Cu2HgSiTe2Se2 (space group No. 5), interstitial hydrogen (H_i) / an ML model of the study of a defect (r2SCAN+rVV10, against HSE06's band edges) (remark: further charges may be stable) / defect formation energy E_f (E_F at midgap, most favorable chemical potentials): 1.63 eV
melt-quenched amorphous Ge12Te19S69 (at.%) / ML-r2SCAN+rVV10 (remark: a learned potential made the glass) / formation energy per atom (E_form): -0.01 eV per atom
GaScS3 (space group No. 62) / ML-DFT-r2SCAN / B_0: 35.0 GPa
Ta2Co3Rh3 (space group No. 47), (112) surface / ML-DFT-r2SCAN / E_surf: 2.52 J m⁻²
CaAl5GaP6 (space group No. 13), (010) surface, from the bulk band edges / ML-r2SCAN+rVV10 / IP: 4.69 eV
CaCdBe2F8 (space group No. 82) / ML-DFT-r2SCAN / estimated band gap E_g: 6.53 eV
distrontium germanide (space group No. 62), substitutional silver impurity at the germanium site (AgGe) / ML-r2SCAN with HSE06 band edges (remark: further charges may be stable) / (0/-) defect level above the top of the valence band: 0.54 eV
K4(SO4)Te (space group Cccm), neutral O vacancy, O-rich / ML-DFT-r2SCAN / E_f: 3.50 eV